Note: every value here is a machine-learned estimate of the named method's result; none was calculated or measured. Some random noise has been added.

The value we adopt for the ML-estimated HSE06 complex binding energy (sum of the two neutral formation energies minus that of the neutral pair) of Mg occupying one Si site paired with the Sc_Zr substitutional defect at nearest-neighbour distance in ZrSiO4 (I41/amd) is -0.4 eV.
The entry for C with a substitutional Y atom sitting right next to Cr substituting for C records the ML-estimated HSE06 pair dissociation energy (energy needed to split the neutral pair into isolated neutral defects) as about 3.5 eV.
For one Ag atom in place of a host La atom paired with interstitial Hf at nearest-neighbour distance in hexagonal La2O3 (remark: all defects neutral), we find the ML-estimated HSE06 defect-pair binding energy to be 7.0 eV.
Using ML-estimated HSE06, we find that the defect binding energy (pair and separate parts all uncharged, positive means bound) for a defect pair in anatase TiO2 with one C atom in place of a host O atom next to Mn occupying one Ti site is 2.46 eV.
The ML-estimated HSE06 result for the binding energy (drop in energy from two distant neutral defects to one neutral pair) of the 1NN complex of one Li atom in an interstitial position with an extra Li atom between lattice sites in rhombohedral LaAlO3 is 1.20 eV.
We report the ML-estimated HSE06 pairwise binding energy for a defect pair in diamond with an extra Ni atom between lattice sites next to substitutional Ca on the C site (remark: all defects neutral) as 6.87 eV.
The ML-estimated HSE06 binding energy (neutral pair relative to its separate neutral parts, positive if bound) for a single Te atom replacing O adjacent to a single Te atom replacing O in cuprite Cu2O is about -0.1 eV.
This section concerns a complex of S substituting for O and Se on the O sublattice at nearest-neighbour separation in InGaZnO4 (remark: all defects neutral), whose defect-defect binding energy in ML-estimated HSE06 is about -0.4 eV.
For the nearest-neighbour pair of Zn occupying one Ca site and interstitial B in fluorite CaF2, ML-estimated HSE06 gives the neutral-pair binding energy (positive when the pair is more stable than its separate neutral parts) as 3.1 eV.
What does ML-estimated HSE06 give for the binding energy (cost of moving the two defects far apart, all species neutral) of C at an interstitial site and the Na-on-Cd substitution on neighbouring sites in zinc-blende CdTe? 1.1 eV.
[ML-estimated HSE06] The association energy (energy released on pairing, with all species neutral) for a defect pair in zinc-blende ZnS with Si on the S sublattice next to the C_Zn substitutional defect is about 4.59 eV.
